Learned estimates of DFT results for materials that may not exist (not simulated directly)

Calculations on I41/amd TiO2(101) on P63/mmc InGaO3(11-20) with ML-r2SCAN+rVV10 with HSE06 band edges yield a valence offset (film less substrate) of -0.20 eV.

With ML-r2SCAN with hybrid band edges, we obtain for a film of a-Ta0.8Nb0.2O2.5 on SiGe (remark: a learned potential made the glass; this method failed a lab check) an electron barrier of 0.75 eV.

Calculations on I4/mmm Ba4Sb2O(001) on R-3c Al2O3(0001), fit 2 with ML-r2SCAN+rVV10 with HSE06 band edges yield a valence offset (film less substrate) of 4.37 eV.

Calculations on the (001) surface of C10H7CuN7O (P-1) with an ML model of the study of adsorption in HSE06+D4 (starting from r2SCAN's structures) yield an adsorption energy of OH by HSE06+D4 of 1.60 eV.

With ML-r2SCAN+rVV10 with HSE06 band edges, we obtain for the tetragonal BiOBr(001)/trigonal SiO2(10-11) interface, coincidence cell 2 a valence offset (film less substrate) of 1.69 eV.

With ML-HSE06 with spin–orbit coupling, we obtain for AlSb/CdSe grown on In0.125Al0.875Sb(001) (remark: this method failed a lab check) a hole barrier from the first layer into the second of 1.05 eV.

With ML-DFT-r2SCAN, we obtain for the (010) facet of Pd3Cu2Sn (No. 65) an adsorption energy of OH by r2SCAN of 0.17 eV.

With ML-r2SCAN+rVV10 with HSE06 band edges, we obtain for Tc on Se's site in Cd2TeSe (I-42d) (remark: further charges may be stable) a transition level above valence band (0/-1) of 0.97 eV.

Calculations on the (101) facet of SrCaTl (No. 62) with ML-DFT-PBEsol yield a work function of 2.89 eV.

Calculations on GaO(NH2) (No. 25) with ML-DFT-r2SCAN (remark: without LO-TO splitting) yield a highest zone-center phonon frequency of 3569 cm⁻¹.

With ML-r2SCAN with HSE06 band edges, we obtain for the Nb_Hf defect in Na2HfSi2O7 (No. 2) (remark: further charges may be stable) a transition level above valence band (+1/0) of 3.96 eV.

With ML-DFT-r2SCAN, we obtain for Y2PtZrO6 (No. 59) a formation energy of -3.11 eV per atom.